Task: estimate the ML-DFT (r2SCAN) result for the AlSb(001)–ScSn2 interface.
Answer: interface energy 0.24 J/m²